Surrogate-model predictions

At the ML-estimated HSE06 level, an extra Cl atom between lattice sites immediately neighbouring substitutional Na on the Mg site in MgO [Fm-3m] shows a binding energy (positive if they attract) (Fermi level at the valence band's top) of 0.69 eV.
At the ML-estimated HSE06 level, tellurium in place of one nitrogen atom beside an aluminum atom occupying a gallium site in wurtzite GaN [P63mc] shows a binding energy associated with Al_Ga(0) + Te_N(+2) → Al_Ga–Te_N(+2) of 0.04 eV.